Surrogate-model predictions

Calculations on a hexagonal Pt2B(0001)/rhombohedral CaPtF6(11-20) junction with ML-r²SCAN+rVV10 (remark: this method failed a lab check: work of separation) yield a work of separation of 0.92 J/m².
Calculations on CoAl(110) on Y2O3(110) (bixbyite structure) with ML-r²SCAN+rVV10 (remark: this method failed a lab check: a work of adhesion's change between two substrates) yield a work of separation of 1.78 J/m².
With ML-r²SCAN+rVV10, we obtain for C2 Ni5Ge3(100) on Pmmn CuTe(001) a work of separation of 1.2 J/m².
Calculations on a rhombohedral SrSn2As2(0001)/rhombohedral B13C2(0001) junction with ML-r²SCAN+rVV10 yield a work of separation of 1.41 J/m².
With ML-r²SCAN+rVV10, we obtain for Au(111) in contact with Sc-terminated ScB2(0001) (aluminium diboride structure) (remark: this method has passed no lab check, and failed one on pairs that react) a work of separation of 3.41 J/m².
Calculations on a monoclinic NbSb2(20-1)/orthorhombic Sr3As4(010) junction with ML-r²SCAN+rVV10 (remark: this method failed a lab check: work of separation) yield a work of separation of 0.88 J/m².
Calculations on I4/mcm CuAl2(110) on Fm-3m PbSe(111) with ML-r²SCAN+rVV10 (remark: this method failed a lab check: work of separation) yield a work of separation of 0.81 J/m².
Calculations on a WC-type MoP(10-10)/cubic HfPdSn(100) junction with ML-r²SCAN+rVV10 (remark: this method failed a lab check: work of separation) yield a work of separation of 2.52 J/m².
With ML-r²SCAN+rVV10, we obtain for I41/amd Zr9S2(001) on Pm-3n Cr3Si(100) a work of separation of 4.11 J/m².
Calculations on a fluorite-type NiSi2(111)/hexagonal PrBr3(10-10) junction with ML-r²SCAN+rVV10 (remark: this method failed a lab check: work of separation) yield a work of separation of 0.25 J/m².
Calculations on P6/mmm YCu5(10-10) on I4/m Hf5Te4(110) with ML-r²SCAN+rVV10 yield a work of separation of 1.58 J/m².
Calculations on P6/mmm NbAu2(10-10) on P63mc ZnO(10-10) with ML-r²SCAN+rVV10 (remark: this method failed a lab check: work of separation) yield a work of separation of 2.92 J/m².